Calculated results with some random noise added

Diffusion of interstitial He in tetragonal tin monoxide (charge state 0) was studied in approximate HSE06, where its energy barrier for migration within the (0 0 1) plane equals 0.98 eV.